Approximate values: calculated results with some random noise added.

Evaluating the metastable transition level above valence band (-1/-2) for F on O's site next to interstitial H in wurtzite BeO (P63mc) with approximate r2SCAN meta-GGA gives 7.1 eV.
The approximate HSE06 hybrid DFT functional places the metastable transition level above valence band (-1/-2) for a defect pair of a Lu atom occupying a Hf lattice site and a Lu atom occupying a Hf lattice site in monoclinic HfO2 at 0.59 eV.
Checked the approximate r2SCAN meta-GGA metastable transition level above valence band (+1/0) for C on As's site next to a vacancy of As in zinc-blende GaAs (F-43m) and got about -0.22 eV.
Approximate HSE06 hybrid DFT predicts the metastable transition level above valence band (-1/-2) for a defect pair of a Zr vacancy and a H interstitial in zircon (ZrSiO4) to be about 2.83 eV.
We consider a vacancy of Hf next to interstitial H in HfSiO4 (I41/amd), for which the approximate HSE06 hybrid DFT metastable transition level above valence band (-2/-3) is 1.49 eV.
Note that the approximate HSE06 hybrid DFT metastable transition level above valence band (+4/+3) for a defect pair of a F atom occupying an O lattice site and a N atom occupying an O lattice site in argutite (GeO2) (remark: F_O–N_O(+4) may not be converged) is 0.47 eV.
If approximate HSE06 hybrid DFT is used for Sc on Ti's site next to a vacancy of Sr in tetragonal SrTiO3 (I4/mcm) (remark: sensitive to the host's soft mode; the perfect host can distort, which the reference lacks), the resulting metastable transition level above valence band (-1/-2) is 0.77 eV.
In approximate r2SCAN meta-GGA, the metastable transition level above valence band (+1/0) associated with a defect pair of an Al atom occupying a Zn lattice site and a H interstitial in zincblende ZnSe (F-43m, no. 216) is -0.10 eV.
At the approximate r2SCAN meta-GGA level, the metastable transition level above valence band (+2/+1) for a defect pair of a C atom occupying an O lattice site and an Y atom occupying a Hf lattice site in monoclinic HfO2 (P2_1/c, no. 14) is about 2.57 eV.
For the metastable transition level above valence band (-3/-4) of a defect pair of a F atom occupying an O lattice site and a F atom occupying an O lattice site in hafnon (HfSiO4) (remark: some electrons of F_O–F_O(-4) may be the host's own), approximate HSE06 hybrid DFT yields about 7.04 eV.
Applied to a defect pair of a N atom occupying an O lattice site and a Ga vacancy in beta-Ga2O3 (C2/m, no. 12) (remark: N_O–v_Ga can rearrange into a lower defect), approximate r2SCAN meta-GGA gives the metastable transition level above valence band (0/-1) as about 2.31 eV.
Based on approximate r2SCAN meta-GGA, the metastable transition level above valence band (+1/0) for a defect pair of a S atom occupying an O lattice site and a native O interstitial in β-Ga2O3 (C2/m, no. 12) is estimated at 1.0 eV.
The value we adopt for the approximate HSE06 hybrid DFT metastable transition level above valence band (0/-1) of a defect pair of a Si vacancy and a H interstitial in hafnon (HfSiO4) (remark: the host may rearrange around v_Si–H_i(0)) is about 3.15 eV.
If approximate HSE06 hybrid DFT is used for a defect pair of an O atom occupying a F lattice site and a H interstitial in fluorite CaF2, the resulting metastable transition level above valence band (-1/-2) is about 5.59 eV.
